Output of a DFT surrogate for possibly hypothetical materials:

Crystal & Symmetry & System & Method & Remark & Result \\
\hline
IrBaTeO$_6$ & P312 & iridium vacancy (V$_\text{Ir}$), in the growth that favours it most & ML-r2SCAN with HSE06 band edges & further charges may be stable & formation energy with Fermi level in mid gap 3.24 eV \\
Mo$_9$Co$_2$Mg$_2$BaO$_{20}$ & P2$_1$ & - & ML-r2SCANh & - & electronic permittivity 5.71 \\
CaNa$_3$Cs$_4$SbTe$_3$ & C2/m & - & ML-GW (G0W0 from HSE06) & - & estimated band gap 2.91 eV \\
Ba2Ag6In & P-3m1 & - & ML-r2SCAN & - & estimated band gap 0.00 eV \\
PtBa$_4$O & Cmcm & - & ML-PBEsol+U & without LO-TO splitting & top optical phonon 236 cm⁻¹ \\
La2ZrPt4Al3 & P-4m2 & - & ML-r2SCAN & - & energy of formation -1.14 eV per atom \\
Al$_{11}$Pt$_8$ & Imm2 & (123)-oriented surface & ML-r2SCAN & - & surface energy 1.45 J/m² \\
90TeO$_2$·10ZrO$_2$ glass & - & - & ML-r2SCAN with HSE06's shift & a learned potential made the glass; this method failed a lab check & estimated Tauc gap 3.58 eV \\
Au$_4$W$_3$Pd$_{11}$TaMg & I$\bar{4}$m2 & - & ML-HSE06 & - & estimated band gap 0.00 eV \\
amorphous W39Sn11Se50 & - & - & ML-r2SCAN+rVV10 & a learned potential made the glass & Young's modulus 52.2 GPa \\
Fe$_{27}$Ta$_{15}$Si$_9$B$_{49}$ glass & - & - & ML-r2SCAN & a learned potential made the glass; the modulus is about 15% above a fully relaxed glass's & Young's modulus 232 GPa \\
Sn$_2$Ge$_2$ClF$_7$ & C2 & - & ML-r2SCAN+rVV10 & - & energy of formation -2.17 eV per atom \\